Surrogate-model predictions

Formula  Functional  Remark  Work of separation [J/m2]
body-centered cubic Mo (111) deposited on rhombohedral LaAlO₃ (01-12)  ML-estimated r2SCAN+rVV10  this method failed a lab check: work of separation  1.84
orthorhombic IrSi (010) deposited on hexagonal C (0001)  ML-estimated r2SCAN+rVV10  -  0.38
tetragonal CrO₂ (110) deposited on monoclinic InTaO₄ (11-1)  ML-estimated r2SCAN+rVV10  this method failed a lab check: work of separation  0.99
tetragonal Nb₃Si₂ (100) deposited on hexagonal Nb₃Se₄ (10-10)  ML-estimated r2SCAN+rVV10  -  2.59